Approximate values from a learned model for possibly hypothetical materials (not simulated directly)

Crystal & Method & Remark & n-SBH [eV] \\
\hline
film of tetragonal TaNi$_{2}$(110) on cubic PbF$_{2}$(110) & ML-r2SCAN+rVV10 with HSE06 band edges & this method failed a lab check & 1.8 \\
film of cubic PtSn$_{2}$(111) on rhombohedral RbHoS$_{2}$(10-11) & ML-r2SCAN+rVV10 with HSE06 band edges & this method failed a lab check; 4f levels left out & 0.9 \\